Surrogate-model predictions

According to ML-HSE06, Zr on In's site next to interstitial vanadium (V, which isn't a vacancy) in bixbyite In2O3 (Ia-3) has a pairing energy (neutral defects, > 0 is attractive) of -0.32 eV. At the ML-estimated HSE06 level, a Cu interstitial paired with a Ti dopant on a Mo site in molybdenite (molybdenum disulfide) (P63/mmc) shows a pairing energy (Fermi level at the conduction band minimum, > 0 is attractive) of 0.81 eV. At the estimated HSE06 level, a Ni interstitial paired with a F dopant on an O site in rock-salt magnesium oxide shows a pairing energy (F_O^+1 + Ni_i^0 + 2 e⁻ → (F_O-Ni_i)^-1, > 0 is attractive) of 0.74 eV. According to ML-HSE06, a Sr dopant on a Ge site paired with an As dopant on a Ge site in alpha-quartz germanium dioxide has a pairing energy (As_Ge^+1 + Sr_Ge^+1 → (As_Ge-Sr_Ge)^+2, > 0 is attractive) of 0.43 eV. According to ML-estimated HSE06, Mo on Zr's site next to Si on O's site in monoclinic ZrO2 (P21/c) has a pairing energy (Mo_Zr^+2 + Si_O^+4 → (Mo_Zr-Si_O)^+6, > 0 is attractive) of -0.62 eV. According to surrogate HSE06, a Re dopant on a Hf site paired with a La dopant on a Hf site in ordered Hf0.5Zr0.5O2 (Pc) (compositionally ordered alloy) has a pairing energy (La_Hf^-1 + Re_Hf^+1 → (La_Hf-Re_Hf)^0, > 0 is attractive) of 0.28 eV. According to ML-predicted HSE06, a Be interstitial paired with a Sr dopant on a Hf site in monoclinic hafnium oxide (P21/c) has a pairing energy (Sr_Hf^-2 + Be_i^0 → (Sr_Hf-Be_i)^-2, > 0 is attractive) of 0.36 eV. According to surrogate HSE06, Si on Ga's site next to interstitial N in beta-Ga2O3 (C2/m) has a pairing energy (Si_Ga^+1 + N_i^+2 → (Si_Ga-N_i)^+3, > 0 is attractive) of -0.81 eV. At the ML-predicted HSE06 level, Ge on Si's site next to interstitial Ni in diamond cubic Si (Fd-3m) shows a pairing energy (neutral defects, > 0 is attractive) of -0.07 eV. According to ML-predicted HSE06, a Cr interstitial paired with a S dopant on a Si site in zinc-blende Si0.5Ge0.5 (compositionally ordered alloy) has a pairing energy (S_Si^+1 + Cr_i^+1 → (S_Si-Cr_i)^+2, > 0 is attractive) of 0.46 eV. At the ML-estimated HSE06 level, a Cu interstitial paired with a C dopant on a Se site in 2H-tungsten diselenide (P63/mmc) shows a pairing energy (C_Se^-1 + Cu_i^+1 → (C_Se-Cu_i)^0, > 0 is attractive) of 0.98 eV. At the surrogate HSE06 level, In on Si's site next to Ti on Si's site in beta-Si3N4 (P63/m) shows a pairing energy (In_Si^-1 + Ti_Si^-2 → (In_Si-Ti_Si)^-3, > 0 is attractive) of -0.99 eV. According to estimated HSE06, a substitutional Cl impurity paired with a substitutional Cl impurity in diamond (carbon) has a pairing energy (Cl_C^+2 + Cl_C^+2 → (Cl_C-Cl_C)^+4, > 0 is attractive) of -1.32 eV. At the surrogate HSE06 level, a Cu interstitial paired with a Lu dopant on a Si site in alpha-quartz silica (P3221) shows a pairing energy (Lu_Si^0 + Cu_i^+2 → (Lu_Si-Cu_i)^+2, > 0 is attractive) of 1.15 eV. At the estimated HSE06 level, Ag on Si's site next to a vacancy of Si in Si2N2O (Cmc21) shows a pairing energy (neutral defects, > 0 is attractive) of 3.06 eV. At the ML-estimated HSE06 level, a Sc dopant on a Ga site paired with a Ba dopant on a Ga site in wurtzite gallium nitride shows a pairing energy (Fermi level at the conduction band minimum, > 0 is attractive) of 0.08 eV.